Neither calculated nor measured, every value below is a machine-learned model's estimate of what the named method would find. Some random noise has been added.

[surrogate HSE06] The complex binding energy (sum of the two neutral formation energies minus that of the neutral pair) for Al occupying one Ga site as a nearest neighbour of the Sc_i defect in zinc-blende GaAs is about 0.7 eV.
The neutral-state binding energy for H substituting for P next to one Ni atom in an interstitial position in GaP (F-43m), according to surrogate HSE06, is 2.7 eV.
The value we adopt for the surrogate HSE06 defect binding energy (pair and separate parts all uncharged, positive means bound) of a defect pair in BN (F-43m) with In occupying one B site next to the P-on-N substitution is -1.1 eV.
We report the surrogate HSE06 binding energy (energy released when two neutral defects form a neutral pair) for an extra W atom between lattice sites paired with the Mn-on-Sn substitution at nearest-neighbour distance in SnO2 (P42/mnm) as 4.56 eV.
Note on a defect pair in BAs (F-43m) with substitutional Co on the B site next to an empty B lattice site: neutral complex binding energy with surrogate HSE06 is 2.3 eV.
The entry for the Ga_Te substitutional defect and a single Cd atom replacing Te side by side in monolayer MoTe2 records the surrogate HSE06 defect-pair binding energy (all species neutral, positive for attraction) as 0.9 eV.
We report the surrogate HSE06 complex binding energy (sum of the two neutral formation energies minus that of the neutral pair) for Se substituting for C and Bi substituting for C in adjacent positions in the 3C-SiC lattice as about -0.4 eV.
According to surrogate HSE06, the pair dissociation energy (energy needed to split the neutral pair into isolated neutral defects) for a vacant Ge site directly beside a single C interstitial in GeO2 (P42/mnm) equals about 8.28 eV.
Surrogate HSE06 | the 1NN complex of the Sb-on-Sr substitution with interstitial Ti in tetragonal SrTiO3 | neutral binding energy (referenced to the two isolated neutral defects, positive if pairing is favoured) | about 2.0 eV
Based on surrogate HSE06, the association energy (energy released on pairing, with all species neutral) for the nearest-neighbour configuration of a single Cr interstitial and the Fe_i defect in ZnSe (F-43m) is estimated at about 2.37 eV.
When Be on the Ti sublattice in the first coordination shell of Y at a site normally held by Ti in anatase TiO2 is treated with surrogate HSE06, the neutral binding energy (referenced to the two isolated neutral defects, positive if pairing is favoured) is about 0.12 eV.
We consider the first-neighbour pair formed by a single Sr atom replacing Hf and the Mg-on-Hf substitution in HfO2 (Pca21), for which the surrogate HSE06 neutral-pair binding energy (positive when the pair is more stable than its separate neutral parts) is about -0.29 eV.
The entry for As at a site normally held by O and the Al_i defect side by side in polar orthorhombic HfO2 records the surrogate HSE06 binding energy (separated minus paired, all defects neutral) as about 3.24 eV.
As for the nearest-neighbour configuration of Y at a site normally held by B and Ta substituting for B in bulk hexagonal BN, the neutral-state binding energy with surrogate HSE06 comes out at 1.78 eV.
Property: binding energy; system: P occupying one O site next to the P_O substitutional defect in wurtzite BeO (remark: all defects neutral); surrogate HSE06 value: about 3.1 eV.
The value we adopt for the surrogate HSE06 pair binding energy (neutral charge states, negative if unbound) of the first-neighbour pair formed by substitutional As on the O site and substitutional P on the La site in LaAlO3 is about 4.43 eV.
Here the neutral-pair binding energy (positive when the pair is more stable than its separate neutral parts) for a single Pt atom replacing Hf and the Te_O substitutional defect side by side in Hf0.5Zr0.5O2 in hafnia's polar orthorhombic form, with Hf and Zr in alternate (001) planes is given by surrogate HSE06 as 2.16 eV.
Surrogate HSE06 predicts the binding energy (drop in energy from two distant neutral defects to one neutral pair) for As at a site normally held by Te and interstitial Sc in adjacent positions in the CdTe (F-43m) lattice to be 2.2 eV.
